crystal & functional & remark & result \\
\hline
In$_{0.8125}$Ga$_{0.1875}$As$_{0.4375}$P$_{0.5625}$/Al$_{0.5}$Ga$_{0.5}$As$_{0.5}$Sb$_{0.5}$ heterojunction, pseudomorphic on InP(001) & ML-HSE06 with spin–orbit coupling & this method failed a lab check & CBM of Al$_{0.5}$Ga$_{0.5}$As$_{0.5}$Sb$_{0.5}$ relative to In$_{0.8125}$Ga$_{0.1875}$As$_{0.4375}$P$_{0.5625}$ 0.83 eV \\
In$_{0.125}$Al$_{0.8125}$Ga$_{0.0625}$Sb/Cd$_{0.0625}$Mg$_{0.9375}$Se$_{0.9375}$Te$_{0.0625}$ heterojunction, pseudomorphic on InP(001) & ML-HSE06 with spin–orbit coupling & this method failed a lab check & CBM of Cd$_{0.0625}$Mg$_{0.9375}$Se$_{0.9375}$Te$_{0.0625}$ relative to In$_{0.125}$Al$_{0.8125}$Ga$_{0.0625}$Sb -0.13 eV \\
GaAs$_{0.0625}$Sb$_{0.9375}$/In$_{0.4375}$Ga$_{0.5625}$As$_{0.3125}$Sb$_{0.6875}$ heterojunction, pseudomorphic on InAs(110) & ML-HSE06 with spin–orbit coupling & this method failed a lab check & CBM of In$_{0.4375}$Ga$_{0.5625}$As$_{0.3125}$Sb$_{0.6875}$ relative to GaAs$_{0.0625}$Sb$_{0.9375}$ -0.30 eV \\
Si0.09375Ge0.90625/Zn0.375Cd0.25Mg0.375S on Si(110) & ML-HSE06 with spin–orbit coupling & this method failed a lab check & CBM of Zn$_{0.375}$Cd$_{0.25}$Mg$_{0.375}$S relative to Si$_{0.09375}$Ge$_{0.90625}$ 0.09 eV \\
CdTe/Cd$_{0.75}$Mg$_{0.25}$Te heterojunction, pseudomorphic on MgTe(001) & ML-HSE06 with spin–orbit coupling & this method failed a lab check & CBM of Cd$_{0.75}$Mg$_{0.25}$Te relative to CdTe 0.21 eV \\
Ge/In$_{0.0625}$Al$_{0.9375}$As$_{0.75}$P$_{0.25}$ heterojunction, pseudomorphic on GaAs(001) & ML-HSE06 with spin–orbit coupling & this method failed a lab check & CBM of In$_{0.0625}$Al$_{0.9375}$As$_{0.75}$P$_{0.25}$ relative to Ge -0.07 eV \\
Ge/Si0.71875Ge0.28125 on ZnSe(001) & ML-HSE06 with spin–orbit coupling & this method failed a lab check & CBM of Si$_{0.71875}$Ge$_{0.28125}$ relative to Ge -0.43 eV \\
AlAs$_{0.9375}$P$_{0.0625}$/Si$_{0.59375}$Ge$_{0.40625}$ heterojunction, pseudomorphic on Ge(110) & ML-HSE06 with spin–orbit coupling & this method failed a lab check & CBM of Si$_{0.59375}$Ge$_{0.40625}$ relative to AlAs$_{0.9375}$P$_{0.0625}$ -0.18 eV \\
In$_{0.25}$Al$_{0.4375}$Ga$_{0.3125}$N/In$_{0.1875}$Ga$_{0.8125}$N heterojunction, pseudomorphic on GaN(0001) & ML-HSE06 with spin–orbit coupling & this method failed a lab check & CBM of In$_{0.1875}$Ga$_{0.8125}$N relative to In$_{0.25}$Al$_{0.4375}$Ga$_{0.3125}$N -0.32 eV \\
Al0.3125Ga0.6875N/In0.0625Al0.6875Ga0.25N on AlN(0001) & ML-HSE06 with spin–orbit coupling & this method failed a lab check & CBM of In$_{0.0625}$Al$_{0.6875}$Ga$_{0.25}$N relative to Al$_{0.3125}$Ga$_{0.6875}$N 0.21 eV \\
Al$_{0.25}$Ga$_{0.75}$As/In$_{0.1875}$Al$_{0.5625}$Ga$_{0.25}$As heterojunction, pseudomorphic on GaAs(110) & ML-HSE06 with spin–orbit coupling & this method failed a lab check & CBM of In$_{0.1875}$Al$_{0.5625}$Ga$_{0.25}$As relative to Al$_{0.25}$Ga$_{0.75}$As 0.05 eV \\
Al$_{0.875}$Ga$_{0.125}$As$_{0.75}$P$_{0.25}$/GaAs$_{0.5625}$P$_{0.3125}$Sb$_{0.125}$ heterojunction, pseudomorphic on AlAs$_{0.625}$P$_{0.375}$(001) & ML-HSE06 with spin–orbit coupling & this method failed a lab check & CBM of GaAs$_{0.5625}$P$_{0.3125}$Sb$_{0.125}$ relative to Al$_{0.875}$Ga$_{0.125}$As$_{0.75}$P$_{0.25}$ 0.20 eV \\
In$_{0.1875}$Ga$_{0.8125}$As$_{0.3125}$Sb$_{0.6875}$/In$_{0.25}$Al$_{0.25}$Ga$_{0.5}$Sb heterojunction, pseudomorphic on InP(001) & ML-HSE06 with spin–orbit coupling & this method failed a lab check & CBM of In$_{0.25}$Al$_{0.25}$Ga$_{0.5}$Sb relative to In$_{0.1875}$Ga$_{0.8125}$As$_{0.3125}$Sb$_{0.6875}$ 0.33 eV \\
In$_{0.5625}$Ga$_{0.4375}$As/In$_{0.875}$Ga$_{0.125}$As$_{0.9375}$P$_{0.0625}$ heterojunction, pseudomorphic on AlP$_{0.5}$Sb$_{0.5}$(001) & ML-HSE06 with spin–orbit coupling & this method failed a lab check & CBM of In$_{0.875}$Ga$_{0.125}$As$_{0.9375}$P$_{0.0625}$ relative to In$_{0.5625}$Ga$_{0.4375}$As -0.12 eV \\
Al$_{0.125}$Ga$_{0.875}$As/In$_{0.75}$Al$_{0.25}$P heterojunction, pseudomorphic on In$_{0.375}$Al$_{0.625}$As(001) & ML-HSE06 with spin–orbit coupling & this method failed a lab check & CBM of In$_{0.75}$Al$_{0.25}$P relative to Al$_{0.125}$Ga$_{0.875}$As 0.29 eV \\
GaAs/HgSe heterojunction, pseudomorphic on In$_{0.4375}$Ga$_{0.5625}$P(001) & ML-HSE06 with spin–orbit coupling & this method failed a lab check & CBM of HgSe relative to GaAs -1.20 eV \\
AlAs/Al$_{0.625}$Ga$_{0.375}$As$_{0.0625}$P$_{0.9375}$ heterojunction, pseudomorphic on In$_{0.018}$Ga$_{0.982}$As(110) & ML-HSE06 with spin–orbit coupling & this method failed a lab check & CBM of Al$_{0.625}$Ga$_{0.375}$As$_{0.0625}$P$_{0.9375}$ relative to AlAs -0.10 eV \\
In$_{0.375}$Ga$_{0.625}$As$_{0.5625}$Sb$_{0.4375}$/AlAs$_{0.5}$Sb$_{0.5}$ heterojunction, pseudomorphic on InAs(001) & ML-HSE06 with spin–orbit coupling & this method failed a lab check & CBM of AlAs$_{0.5}$Sb$_{0.5}$ relative to In$_{0.375}$Ga$_{0.625}$As$_{0.5625}$Sb$_{0.4375}$ 0.70 eV \\
In$_{0.4375}$Ga$_{0.5625}$As$_{0.75}$P$_{0.25}$/In$_{0.5625}$Al$_{0.4375}$As$_{0.75}$Sb$_{0.25}$ heterojunction, pseudomorphic on In$_{0.375}$Ga$_{0.625}$As(001) & ML-HSE06 with spin–orbit coupling & this method failed a lab check & CBM of In$_{0.5625}$Al$_{0.4375}$As$_{0.75}$Sb$_{0.25}$ relative to In$_{0.4375}$Ga$_{0.5625}$As$_{0.75}$P$_{0.25}$ 0.33 eV \\
CdS/In$_{0.1875}$Al$_{0.6875}$Ga$_{0.125}$As heterojunction, pseudomorphic on GaAs(001) & ML-HSE06 with spin–orbit coupling & this method failed a lab check & CBM of In$_{0.1875}$Al$_{0.6875}$Ga$_{0.125}$As relative to CdS 0.98 eV \\
In$_{0.9375}$Al$_{0.0625}$As/In$_{0.4375}$Ga$_{0.5625}$As$_{0.75}$Sb$_{0.25}$ heterojunction, pseudomorphic on GaSb(001) & ML-HSE06 with spin–orbit coupling & this method failed a lab check & CBM of In$_{0.4375}$Ga$_{0.5625}$As$_{0.75}$Sb$_{0.25}$ relative to In$_{0.9375}$Al$_{0.0625}$As 0.09 eV \\
In$_{0.625}$Al$_{0.25}$Ga$_{0.125}$As/In$_{0.125}$Al$_{0.875}$As$_{0.6875}$Sb$_{0.3125}$ heterojunction, pseudomorphic on InAs(110) & ML-HSE06 with spin–orbit coupling & this method failed a lab check & CBM of In$_{0.125}$Al$_{0.875}$As$_{0.6875}$Sb$_{0.3125}$ relative to In$_{0.625}$Al$_{0.25}$Ga$_{0.125}$As 0.85 eV \\
AlAs$_{0.25}$P$_{0.75}$/GaAs$_{0.5}$P$_{0.5}$ heterojunction, pseudomorphic on GaAs(001) & ML-HSE06 with spin–orbit coupling & this method failed a lab check & CBM of GaAs$_{0.5}$P$_{0.5}$ relative to AlAs$_{0.25}$P$_{0.75}$ 0.51 eV \\
AlAs$_{0.5}$P$_{0.5}$/In$_{0.3125}$Al$_{0.6875}$As$_{0.9375}$Sb$_{0.0625}$ heterojunction, pseudomorphic on InP(001) & ML-HSE06 with spin–orbit coupling & this method failed a lab check & CBM of In$_{0.3125}$Al$_{0.6875}$As$_{0.9375}$Sb$_{0.0625}$ relative to AlAs$_{0.5}$P$_{0.5}$ 0.37 eV \\